Surrogate-model predictions

{"formula": "Hf0.5Zr0.5O2 in hafnia's polar orthorhombic form, with Hf and Zr in alternate (001) planes", "case": "interstitial H next to interstitial K", "xc": "estimated HSE06", "reaction energy gain for H_i(+1) + K_i(+1) → H_i–K_i(+2) [eV]": -0.07}
{"formula": "monoclinic HfO2", "case": "complex of lithium substituting for hafnium and tellurium replacing an oxygen atom", "xc": "ML-HSE06", "complex binding energy, Li_Hf(-1) + Te_O(+2) → Li_Hf–Te_O(+1) [eV]": 5.26}
{"formula": "4H-silicon carbide", "case": "complex formed by an Al-for-Si substitution and a vanadium interstitial defect", "xc": "ML-HSE", "binding energy of the complex (Fermi level at the conduction band minimum, energy cost of separating the pair) [eV]": 0.21}
{"formula": "wurtzite GaN", "case": "Ni-on-Ga substitution adjacent to Mn at a site normally held by Ga", "xc": "surrogate HSE06", "charge-neutral pair binding energy [eV]": 0.56}
{"formula": "monoclinic Ga2O3", "case": "Mg_Ga substitution next to P replacing an O atom", "xc": "ML-HSE06", "binding energy of the complex formed via Mg_Ga(-1) + P_O(-1) → Mg_Ga–P_O(-2) [eV]": -0.89}
{"formula": "ZrO2", "case": "interstitial Al atom, q = +3, monoclinic", "xc": "ML-predicted r2SCAN", "migration energy [eV]": 2.22}
{"formula": "zincite (ZnO)", "case": "complex of a single Lu atom replacing Zn and one Be atom in an interstitial position at nearest-neighbour separation", "xc": "estimated HSE06", "binding energy for all-neutral constituents [eV]": -0.45}
{"formula": "β-Si3N4", "case": "Hf at a Si site next to a Ta_Si substitution", "xc": "ML-estimated HSE06", "remark": "shallow levels aren't counted", "transition level above valence band (+1/0) [eV]": 3.45}
{"formula": "diamond (C)", "case": "complex of the O_C substitutional defect and F at an interstitial site at nearest-neighbour separation", "xc": "ML-estimated HSE06", "remark": "shallow levels aren't counted", "+1/0 charge-state transition energy above the VBM [eV]": 1.85}
{"formula": "fluorite CeO2", "case": "Sc_Ce-Co_i complex", "xc": "surrogate HSE06", "remark": "shallow levels aren't counted", "+3/+2 charge-state transition energy above the VBM [eV]": 0.73}
{"formula": "zinc-blende GaP", "sg": "F-43m", "case": "C on P's site next to interstitial Ga", "xc": "ML-HSE06", "fixed-charge binding energy (q = 0) [eV]": 0.95}
{"formula": "α-Al2O3", "case": "interstitial As atoms in the 0 charge state", "xc": "ML-estimated r2SCAN", "long-range migration barrier [eV]": 1.58}
{"formula": "A-type La2O3", "case": "Zr at a site normally held by La and Mo at a site normally held by La on neighbouring sites", "xc": "ML-predicted HSE06", "association energy for Mo_La(0) + Zr_La(+1) → Mo_La–Zr_La(+1) [eV]": 0.26}
{"formula": "Co", "case": "Hf(Co) diffusing via V(Co), hcp", "xc": "ML-estimated r2SCAN", "long-range migration barrier [eV]": 1.1}
{"formula": "silicon", "case": "interstitial Ni next to interstitial Ni", "xc": "ML-estimated HSE06", "binding energy, neutral complex from neutral partners [eV]": 0.12}
{"formula": "AlN", "case": "Ge on interstitial sites in the +2 charge state, wurtzite", "xc": "ML-estimated r2SCAN", "migration enthalpy [eV]": 1.24}